Machine-learning estimates, not calculations

estimated HSE run on theta-aluminum(III) oxide (C2/m), Si_O–Ni_i finished: pairing energy (isolated defects minus complex) for neutral pair from neutral constituents = 1.7 eV
ML-HSE run on rutile tin(IV) oxide, In_Sn–Li_Sn (remark: shallow levels aren't counted) finished: (3−/4−) level relative to the valence band maximum = 2.48 eV
surrogate HSE run on 2H-tungsten(IV) selenide (P63/mmc), Mg_W–Ta_W (remark: shallow levels aren't counted) finished: (3−/4−) level relative to the valence band maximum = 1.45 eV
ML-estimated HSE run on ordered Hf0.5Zr0.5O2 (Pc), Fe_Zr–P_Zr, ordered alloy (remark: shallow levels aren't counted) finished: (2+/+) level relative to the valence band maximum = 0.79 eV
ML-HSE run on α-quartz SiO2 (P3221), P on O's site next to Sn on Si's site finished: pairing energy (isolated defects minus complex) for P_O^{3+} + Sn_Si^{0} ⇌ (P_O-Sn_Si)^{3+} = 2.89 eV
surrogate HSE run on wurtzite ZnO (P63mc), Sr on Zn's site next to interstitial F (remark: shallow levels aren't counted) finished: (+/0) level relative to the valence band maximum = 0.1 eV
ML-predicted HSE run on c-elemental silicon, P_Si–Na_i finished: pairing energy (isolated defects minus complex) for P_Si^{+} + Na_i^{+} ⇌ (P_Si-Na_i)^{2+} = -0.54 eV
ML-HSE run on wurtzite gallium mononitride, Co_i–Ni_i finished: pairing energy (isolated defects minus complex) for Co_i^{2+} + Ni_i^{+} ⇌ (Co_i-Ni_i)^{3+} = -0.67 eV
surrogate r²SCAN run on monoclinic hafnium(IV) oxide (P21/c), interstitial tungsten diffusion, q=0 finished: migration barrier = 2.89 eV
ML-HSE run on wurtzite aluminium nitride (P63mc), interstitial iodine diffusion, q=+1 finished: migration barrier = 1.56 eV
ML-r²SCAN run on orthorhombic nickel monosilicide (Pnma), titanium–vacancy pair moving on the silicon sublattice finished: migration barrier = 1.66 eV
ML-estimated HSE run on A-lanthanum sesquioxide, Cl_O–O_i (remark: shallow levels aren't counted) finished: (−/2−) level relative to the valence band maximum = 5.15 eV